The following values are all machine-learning estimates of the named functional's results, rather than calculations or measurements. Some random noise has been added.

For a pair made of an interstitial Li atom and As substituting for Si (Li_i–As_Si) in 4H-silicon carbide, estimated HSE06 gives the pair binding energy for neutral pair from neutral constituents (energy cost of separating the pair) as 0.7 eV.
With the estimated HSE06 functional, the binding energy (positive if they attract) (between neutral defects) for the Cu-P pair (Cu_i–P_O) in magnesium oxide MgO works out to 5.38 eV.
Using estimated HSE06, we find that the pair binding energy (positive = bound) for neutral defects for the V_Zn-Pt_Zn associate in zinc monoxide is 2.63 eV.
The short answer is that the estimated HSE06 complex binding energy (> 0 is attractive) for neutral pair from neutral constituents for the (Na$_{i}$ + Nb$_{i}$) complex in cubic Sc$_{2}$O$_{3}$ (Ia$\bar{3}$) is -0.06 eV.
The table lists the estimated HSE06 complex binding energy for neutral pair from neutral constituents (isolated defects minus complex) for N on O's site next to interstitial C in ZrSiO4 (I41/amd) as 3.22 eV.
In the case of Na on In's site next to interstitial Ti in InGaZnO4 (P2/m, an ordered alloy), the E_bind for neutral pair from neutral constituents (energy cost of separating the pair) from estimated HSE06 is 5.93 eV.
Going by estimated HSE06, the pair stabilization energy (energy saved by combining two neutral defects into a neutral complex) for a defect pair in MoSe2 monolayer with Bi at a site normally held by Se next to the N-on-Se substitution should be 1.0 eV.
Here the complex binding energy (isolated defects minus complex) for neutral pair from neutral constituents for Al on C's site next to Cl on C's site in C (Fd-3m) is given by estimated HSE06 as 6.40 eV.
Property: binding energy E_b (positive if bound) for neutral defects; system: a vacancy–Na defect pair (V_La–Na_i) in rhombohedral AlLaO3 (R-3c); estimated HSE06 value: about 8.6 eV.
Here the Eb (neutral defects, positive if bound) for a Ta_i-Ti_i pair in fluorite CeO2 is given by estimated HSE06 as 0.1 eV.
As for a complex of a Si-for-O substitution and Ag in an interstitial position in tetragonal SrTiO3 (I4/mcm), the binding energy (positive if they attract) (between neutral defects) with estimated HSE06 comes out at about 2.4 eV.
